Machine-learning estimates, not calculations

Crystal & Theory & Remark & Work of separation [J/m²] \\
\hline
monoclinic MgV2O6(001) with an orthorhombic SrSn(010) overlayer & estimated r²SCAN+rVV10 & this method failed a lab check: work of separation & 1.17 \\
rock-salt KH(100) with an orthorhombic ThS2(100) overlayer & estimated r²SCAN+rVV10 & - & 0.29 \\
cubic TaIr3(111) with a monoclinic TaTe2(20-1) overlayer & estimated r²SCAN+rVV10 & - & 1.61 \\
monoclinic BaBiO3(111) with a D03 Fe3Al(111) overlayer & estimated r²SCAN+rVV10 & this method failed a lab check: work of separation & 2.96 \\
monoclinic MgV2O6(001) with a cubic RhSi(110) overlayer & estimated r²SCAN+rVV10 & this method failed a lab check: work of separation & 0.84 \\
tetragonal Zr9S2(101) with a rhombohedral NiS(02-21) overlayer & estimated r²SCAN+rVV10 & - & 4.2 \\
P-3m1 SnSe2(0001) on Fm-3m NaF(100) & estimated r²SCAN+rVV10 & - & 0.23 \\
I4/mmm Mn2Au(001) on P4/mcc TaTe4(100) & estimated r²SCAN+rVV10 & - & 1.75 \\
cubic ZnSe(110) with a tetragonal MnF2(100) overlayer & estimated r²SCAN+rVV10 & - & 0.34 \\
B-terminated MgB2(0001) with a Ba(110) overlayer & estimated r²SCAN+rVV10 & this method has passed no lab check, and failed one on pairs that react & 2.95 \\
tetragonal RuIn3(001) with a hexagonal Pt2Ge(10-11) overlayer & estimated r²SCAN+rVV10 & this method failed a lab check: work of separation & 2.48 \\
orthorhombic Ni3B(001) with a C40 NbGe2(10-10) overlayer & estimated r²SCAN+rVV10 & - & 4.2 \\
orthorhombic Sr3As4(010) with a bcc Na(110) overlayer & estimated r²SCAN+rVV10 & this method failed a lab check: work of separation & 0.55 \\
MoSi2-type TaNi2(001) with a cubic Nb3Ge(100) overlayer & estimated r²SCAN+rVV10 & - & 4.5 \\
L12 CuAu3(100) with a rutile RuO2(100) overlayer & estimated r²SCAN+rVV10 & - & 1.65 \\
β-WP2(010) with a D88 Ti5Si3(10-10) overlayer & estimated r²SCAN+rVV10 & - & 3.34 \\
tetragonal TaAs(103) with a tetragonal TiAl(001) overlayer & estimated r²SCAN+rVV10 & - & 4.07 \\
monoclinic GeS2(001) with an α-Ta(100) overlayer & estimated r²SCAN+rVV10 & this method failed a lab check: work of separation & 3.84 \\
Fm-3m Al(100) on Pm-3m Po(100) & estimated r²SCAN+rVV10 & - & 0.83 \\
FeB-type ZrGe(010) with a tetragonal Pd4S(110) overlayer & estimated r²SCAN+rVV10 & - & 4.31 \\
tetragonal SrHBr(001) with a body-centered tetragonal In(001) overlayer & estimated r²SCAN+rVV10 & this method failed a lab check: work of separation & 0.25 \\
trigonal CaI2(0001) with a rhombohedral KErS2(0001) overlayer & estimated r²SCAN+rVV10 & - & 0.18 \\
orthorhombic ScAlN2(100) [wurtzite (11-20)] with a tetragonal TaO2(101) overlayer & estimated r²SCAN+rVV10 & this method failed a lab check: work of separation & 2.79 \\
tetragonal InGaSb2(001) [zincblende (100)] with a sodalite-type Ca4Al6O13(100) overlayer & estimated r²SCAN+rVV10 & - & 0.77 \\